Calculated results with some random noise added

compound & space group & system & theory & result \\
\hline
4H-silicon carbide & - & complex formed by a nitrogen-for-carbon substitution and a fluorine-for-carbon substitution (N$_\text{C}$–F$_\text{C}$) & approximate HSE06 & (2+/0) defect level above the top of the valence band 1.98 eV \\
o-hafnium dioxide & Pca2$_1$, orthorhombic & complex formed by an oxygen vacancy and an aluminum-for-hafnium substitution (V$_\text{O}$–Al$_\text{Hf}$) & approximate HSE06 & (-/3-) defect level above the top of the valence band 5.56 eV \\
Si (silicon) & - & complex formed by an interstitial hydrogen atom and substitutional silver (H$_\text{i}$–Ag$_\text{Si}$) & approximate HSE06 & (+/0) defect level above the top of the valence band -0.1 eV \\